These notes report only estimates from a machine-learned model of what the named methods would give, not calculations or measurements. Some random noise has been added.

For a defect pair of S on the As site and Br on the As site in AlAs, the ML-estimated HSE06 E_bind (positive if bound) for neutral pair from neutral constituents is 0.4 eV.
Note on Bi incorporated on the C sublattice complexed with Co incorporated on the Si sublattice in 3C-SiC: binding energy (positive if they attract) (between neutral defects) with ML-estimated HSE06 is about 3.6 eV.
Based on ML-estimated HSE06, the binding energy of the complex (positive if bound) for neutral defects for the C-Sb pair (CO–SbO) in sinoite (Si$_{2}$N$_{2}$O) is estimated at 1.6 eV.
Going by ML-estimated HSE06, the E_bind (positive means attraction) for neutral pair from neutral constituents for sulfur in an interstitial position adjacent to a zirconium dopant on a zinc site in GaInO₄Zn (P2/m, compositionally ordered alloy) should be 2.5 eV.
In this work, the binding energy for neutral pair from neutral constituents (positive = bound) for an Al atom occupying a Hf lattice site next to a P atom occupying a Hf lattice site in m-HfO2 at the ML-estimated HSE06 level is 5.7 eV.
The short answer is that the ML-estimated HSE06 Eb (energy released on pairing) for neutral pair from neutral constituents for O on N's site next to Sc on Si's site in beta-Si3N4 (P63/m) is about 5.38 eV.
Result for a complex of substitutional Br on the O site and substitutional C on the Ga site in beta-Ga2O3, ML-estimated HSE06 level, binding energy (positive if they attract) (between neutral defects): 0.38 eV.
In the ML-estimated HSE06 description of the vacancy–zirconium complex (V_Si–Zr_Si) in hafnon (HfSiO4), the binding energy (positive if they attract) (between neutral defects) is 1.1 eV.
Method: ML-estimated HSE06; property: pair binding energy for neutral pair from neutral constituents (> 0 is attractive); structure: an iron interstitial complexed with a molybdenum interstitial in fluorite CeO$_2$; value: about 0.7 eV.
We report the ML-estimated HSE06 association energy (neutral defects, energy released on pairing) for the complex formed by an yttrium substitutional on boron and interstitial lithium (Y_B–Li_i) in BN (F-43m, #216) as 0.4 eV.
For the binding energy Eb (neutral defects, energy released on pairing) of the complex formed by Cl on the Te site and P on the Te site in ZnTe (zinc telluride) (F-43m, No. 216), ML-estimated HSE06 yields 1.95 eV.
